None of the values below was calculated or measured; each is a machine-learned estimate of what the named method would yield. Some random noise has been added.

Here the dopant segregation energy (best interface site relative to the semiconductor interior, negative if the interface is preferred) for an interstitial W atom at the SiGe(001) face beneath a layer of TiPdGe (remark: an idealized interface) is given by surrogate r2SCAN as -2.2 eV.
Next is one B atom in an interstitial position trapped by a vacant site bordered by four B in substitutional positions in Si (Fd-3m) (remark: all defects neutral), where surrogate HSE06 puts the stepwise interstitial binding energy at about 4.1 eV.
Going by surrogate r2SCAN+rVV10, the film-substrate work of separation (including relaxation, with the impurity remaining on the surface where it is more stable) for Ag(111) on Hf-ended HfB2(0001) (aluminium diboride structure) with C at 3/4 monolayer coverage where the two meet (remark: this method has passed no lab check, and failed one on pairs that react) should be 1.7 J/m2.
We consider one Al atom in place of a host Si atom sitting between the Gd film and the Si(001) surface (remark: an idealized interface), for which the surrogate r2SCAN best-site segregation energy is -1.4 eV.
Here the relaxed work of adhesion for CuPd(110) in contact with SiO2(111) (α-cristobalite structure) across an interface containing Si at a coverage of 0.11 ML (remark: not checked against measurements) is given by surrogate r2SCAN as 0.63 J/m².
For substitutional Pt directly beside the Ti_i defect in germanium, surrogate HSE06 gives the neutral binding energy (referenced to the two isolated neutral defects, positive if pairing is favoured) as 1.90 eV.
Entry for a layer of Ta(110) on a substrate of YAlO3(100) (orthorhombic perovskite structure) with N at 0.30 monolayer coverage sandwiched between them (remark: not checked against measurements): surrogate r2SCAN work of separation after relaxation = 1.5 J/m².
The table lists the surrogate r2SCAN work of separation for the Sn(100)/rock salt-type VC(001) junction incorporating 1.0e15 F atoms per square centimetre (remark: not checked against measurements) as 0.4 J/m2.
This section concerns Ag(111)/baddeleyite-type ZrO2(-111) with an amount of Cl equivalent to 1/4 ML between film and substrate (remark: not checked against measurements), whose relaxed work of separation (impurity left on the energetically preferred surface) in surrogate r2SCAN is 0.1 J/m2.
